Rough figures, taken from calculations and perturbed at random.

We report the approximate r²SCAN metastable transition level above valence band (+1/0) for C on O's site next to F on O's site in HfZrO4 (Pc, an ordered alloy) as 2.54 eV.
Q: What is the approximate LDA (VASP, on a learned potential's structure) segregation energy per defect for Cu Σ3(112) GB + V_Cu (loose site, 2× cell)? A: about -0.07 eV.
For the conduction offset (film less substrate) for the AlF3(01-12) (R-3c)/CoF2(100) (P42/mnm) interface, the approximate r²SCAN+rVV10 with HSE06 band edges value is 2.4 eV.
Result for the complex formed by a substitutional platinum impurity and a substitutional tin impurity in elemental silicon-I, approximate HSE level, binding energy (positive if they attract) (Pt_Si(0) + Sn_Si(0) → Pt_Si–Sn_Si(0)): about 0.05 eV.
Going by approximate r²SCAN, the unrelaxed work of separation for the Zn3V–a-SiO2 interface (remark: a learned potential made the glass) should be about 0.03 J/m².
If you need the lowest energy found relative to the nearest pair (charge 0, 4.93 Å apart) for the complex formed by chlorine substituting for selenium and phosphorus substituting for selenium in 2H-tungsten(IV) selenide, approximate r²SCAN gives 0.46 eV.
Going by approximate r²SCAN+rVV10, the unrelaxed work of separation for the monolayer WS2/Rh(100) interface should be about 1.35 J/m².
Density functional theory with approximate r²SCAN puts the transition level above valence band (0/-1) for the complex formed by titanium substituting for hafnium and a hafnium vacancy defect in o-hafnium(IV) oxide (Pca21) (remark: the host may rearrange around Ti_Hf–v_Hf(0); the host may rearrange around Ti_Hf–v_Hf(-1); Ti_Hf–v_Hf can rearrange into a lower defect) at about 1.11 eV.
If you need the shift of the electron barrier for As substituting for Ge in plane 5 (site 3, 2 Ge and 2 Si neighbors) at the a-Ti0.50(Si,Ge)0.50/Si0.5Ge0.5 interface, sample 22, approximate r²SCAN (VASP, unrelaxed) gives -0.89 eV.
The work of separation for Ba2ZrS4(110) (I4/mmm) on a RbSmO2(10-14) (R-3m) substrate, according to approximate r²SCAN+rVV10, is 1.0 J/m².
With approximate r²SCAN+rVV10, the work of separation for WN(10-12) (P-6m2) on a HfSiS(001) (P4/nmm) substrate is 2.71 J/m².
Method: approximate r²SCAN+rVV10; property: unrelaxed work of separation; structure: the monolayer GaSe/Ru(0001) interface; value: about 1.8 J/m².
The hole barrier from the first layer into the second obtained with approximate HSE06 + SOC for the junction between In0.0625Al0.9375P and AlAs0.1875P0.8125, coherently strained to (001)-oriented GaP is -0.11 eV.
Note that the approximate PBE0 binding energy (positive if they attract) (N_O(+4) + Si_Hf(0) → N_O–Si_Hf(+4)) for N on O's site next to Si on Hf's site in monoclinic HfO2 (P21/c) (remark: N_O–Si_Hf(+4) has rearranged away from the named sites) is 2.4 eV.
What does approximate r²SCAN+rVV10 with HSE06 band edges give for the valence offset (film less substrate) of the LaAlO3(10-14) (R-3c)/SnTe(110) (Fm-3m) interface? -3.6 eV.
